Rough figures, taken from calculations and perturbed at random.

As for B for Ge in the film (site 11, with 6 Ti and 2 Si as neighbours) at a contact of amorphous Ti0.50(Si,Ge)0.50 on Si0.5Ge0.5, sample 10, the shift of the electron barrier with approximate HSE06 with spin–orbit coupling comes out at about 0.1 eV.
Note on the amorphous Ni₀.₅₀Si₀.₅₀ contact to Si with P substituted for Si at film site 4 (neighbours: 6 Ni, sample 2): shift of the electron barrier with approximate r2SCAN (VASP, relaxed) is 0.17 eV.
The entry for B substituting for Ge in the amorphous layer at the Ti₀.₅₀(Si,Ge)0.50/Si₀.₅Ge₀.₅ interface (site 3, coordinated by 4 Ti and 3 Si, wide sample 3) records the approximate HSE06 with spin–orbit coupling shift of the electron barrier as about 0.0 eV.
Here the shift of the electron barrier for Sb_Si at the a-Ti₀.₅₀Si₀.₅₀/Si contact (sample 11, plane 1, site 1, neighbours: 3 Ti, 3 Si) is given by approximate r2SCAN (Ansatz, unrelaxed, spin orbit: False) as about -0.10 eV.
The shift of the electron barrier obtained with approximate HSE06 (VASP, unrelaxed) for P for Si in plane 5 (site 4, with 4 Si as neighbours) at a contact of amorphous Ti0.50Si0.50 on Si, sample 14 is -0.94 eV.
Note that the approximate r2SCAN (Ansatz, on VASP's structure) shift of the electron barrier for B replacing Si in atomic plane 1 of the interface between amorphous Ti₀.₅₀Si₀.₅₀ and Si (site 5, coordinated to 1 Ti and 4 Si, wide sample 6) is 0.03 eV.
Q: What is the approximate r2SCAN (VASP, relaxed, k points: 4) shift of the electron barrier for P_i in the a-Ni₀.₅₀Si₀.₅₀ layer of a contact to Si (site 2, coordination 1 Ni + 6 Si, sample 3)? A: about -0.07 eV.
For sample 6 of the contact of amorphous Ti₀.₅₀Si₀.₅₀ on silicon with Si replaced by Al at plane 2, site 1 (4 Si neighbours), the approximate r2SCAN (VASP, unrelaxed) shift of the electron barrier is about 0.2 eV.
Here the shift of the electron barrier for the P-doped a-Ti₀.₅₀Si₀.₅₀/Si contact (sample 6, dopant on Si site 10 in the film, coordination 4 Ti + 4 Si) is given by approximate HSE06 with spin–orbit coupling as -0.04 eV.
Density functional theory with approximate HSE06 with spin–orbit coupling puts the shift of the electron barrier for Ga for Si in plane 4 (site 1, with 4 Si as neighbours) at a contact of amorphous Ti0.50Si0.50 on Si, sample 14 at 0.67 eV.
Within approximate r2SCAN (Ansatz, on VASP's structure, k points: 4), the shift of the electron barrier for Al substituting for Ge in plane 3 (site 4, 3 Ge and 1 Si neighbors) at the a-Ti₀.₆₂(Si,Ge)0.38/Si₀.₅Ge₀.₅ interface, sample 2 comes to 0.47 eV.
Method: approximate r2SCAN (VASP, relaxed); property: shift of the electron barrier; structure: B_Si at the a-Ti₀.₅₀Si₀.₅₀/Si contact (sample 15, plane 2, site 4, neighbours: 1 Ti, 4 Si); value: about 0.23 eV.
Property: shift of the electron barrier; system: sample 3 of the contact of amorphous Ti₀.₃₃Si₀.₆₇ on silicon with Si replaced by In at plane 3, site 2 (4 Si neighbours); approximate r2SCAN (VASP, relaxed) value: about 0.15 eV.
Density functional theory with approximate HSE06 (Ansatz, unrelaxed, k points: 2) puts the shift of the electron barrier for sample 3 of the contact of amorphous Ti₀.₅₀Si₀.₅₀ on silicon with Si replaced by As at plane 4, site 1 (4 Si neighbours) at -0.52 eV.
Modelling wide sample 7 of an amorphous Ti₀.₅₀Si₀.₅₀ contact on Si with As at interstitial site 2 of the film (neighbours: 2 Ti, 4 Si) with approximate HSE06 with spin–orbit coupling, one finds that the shift of the electron barrier is about 0.01 eV.
Based on approximate HSE06 (VASP, unrelaxed, k points: 2, spin orbit: False), the shift of the electron barrier for sample 3 of the a-Ti₀.₆₂(Si,Ge)0.38/Si₀.₅Ge₀.₅ contact stack with Sb-for-Si substitution at film site 1 (next to 4 Ti and 3 Ge) is estimated at about -0.12 eV.
